These calculated values have been blurred a little, so none is exact

zirconium orthosilicate in #141, F_O–V_O; approximate hybrid DFT (HSE06); transition level above valence band (-1/-2) 5.64 eV